Machine-learning estimates, not calculations

Crystal & Functional & Remark & Work of separation [J/m²] \\
\hline
La$_{3}$TaO$_{7}$(100) with an Au(111) overlayer & surrogate r2SCAN+rVV10 & this method failed a lab check: work of separation & 0.78 \\
LaRh(001) with a Ba$_{2}$Nb$_{5}$O$_{9}$(001) overlayer & surrogate r2SCAN+rVV10 & - & 1.97 \\
P213 PdGa(110) on P3121 AlAsO4(01-12) & surrogate r2SCAN+rVV10 & this method failed a lab check: work of separation & 1.43 \\
SrPd$_{5}$(0001) with a HfB$_{2}$(10-11) overlayer & surrogate r2SCAN+rVV10 & - & 4.09 \\
6H SiC(0001)A with a CoSi(111) overlayer & surrogate r2SCAN+rVV10 & this method failed a lab check: work of separation & 5.12 \\
interface between Pb(111) and GaPO$_{4}$(01−12) & surrogate r2SCAN+rVV10 & this method failed a lab check: a work of adhesion's change between two substrates & 0.31 \\
LaNi$_{2}$(111) with a FePd(001) overlayer & surrogate r2SCAN+rVV10 & - & 3.02 \\
hexagonal GaN(11-20) with a SrMnO$_{3}$(100) overlayer & surrogate r2SCAN+rVV10 & - & 2.98 \\
I4/mcm Ta2Ni(211) on Pbca HfO2(011) & surrogate r2SCAN+rVV10 & this method failed a lab check: work of separation & 2.45 \\
CoGe$_{2}$(111) with an Ac(110) overlayer & surrogate r2SCAN+rVV10 & - & 2.68 \\
interface between NiAl(110) and LaScO$_{3}$(010) & surrogate r2SCAN+rVV10 & this method failed a lab check: a work of adhesion's change between two substrates & 1.5 \\
V$_{2}$GaC(0001) with a MoP$_{2}$(021) overlayer & surrogate r2SCAN+rVV10 & - & 3.87 \\
InN(0001)A with a Mo$_{3}$Si(111) overlayer & surrogate r2SCAN+rVV10 & this method failed a lab check: work of separation & 4.05 \\
Fd-3m Fe3O4(100) on Fm-3m Co2MnGe(100) & surrogate r2SCAN+rVV10 & - & 3.08 \\
C2/m Pt3Si(10-1) on Cmc21 Ge2ON2(100) & surrogate r2SCAN+rVV10 & this method failed a lab check: work of separation & 2.47 \\
Li(100) with an Y$_{5}$Si$_{3}$(10-10) overlayer & surrogate r2SCAN+rVV10 & - & 1.5 \\
P63/mmc NiSb(10-10) on Pm-3m ErMg(100) & surrogate r2SCAN+rVV10 & - & 2.91 \\
SrAg$_{5}$(0001) with a NiMnSb(100) overlayer & surrogate r2SCAN+rVV10 & - & 2.28 \\
Mg(0001) with a SrSn$_{2}$As$_{2}$(0001) overlayer & surrogate r2SCAN+rVV10 & - & 0.65 \\
Fd-3m YPt2(110) on P63/mmc Ti3AlC2(0001) & surrogate r2SCAN+rVV10 & - & 4.3 \\
P63/mmc Mg(10-10) on Fd-3m HfMo2(110) & surrogate r2SCAN+rVV10 & - & 2.71 \\
TiIr$_{3}$(111) with a Ni$_{2}$Si(001) overlayer & surrogate r2SCAN+rVV10 & - & 4.61 \\
ZrB$_{2}$(10-11) with a LuMg(110) overlayer & surrogate r2SCAN+rVV10 & - & 3.08 \\
Cu$_{2}$CdGeSe$_{4}$(001) with an AgAlS$_{2}$(101) overlayer & surrogate r2SCAN+rVV10 & - & 0.51 \\
ZrSi$_{2}$(001) with a ZrB$_{12}$(100) overlayer & surrogate r2SCAN+rVV10 & - & 2.82 \\
ZnCN$_{2}$(110) with a Mg(0001) overlayer & surrogate r2SCAN+rVV10 & this method failed a lab check: work of separation & 0.59 \\
Cs(100) with a Pt(100) overlayer & surrogate r2SCAN+rVV10 & - & 1.94 \\
PdSb$_{2}$(111) with a TmTl(111) overlayer & surrogate r2SCAN+rVV10 & - & 2.74 \\
interface between Hf(0001) and Si-terminated Ti$_{3}$SiC$_{2}$(0001) & surrogate r2SCAN+rVV10 & this method has passed no lab check, and failed one on pairs that react & 4.42 \\
ZrGe(001) with a VIr$_{3}$(110) overlayer & surrogate r2SCAN+rVV10 & - & 4.08 \\
Co$_{2}$MnGe(111) with a Pt(111) overlayer & surrogate r2SCAN+rVV10 & - & 4.6 \\
P63/mmc Sr(10-11) on Pmmn Cu3Ge(001) & surrogate r2SCAN+rVV10 & - & 1.96 \\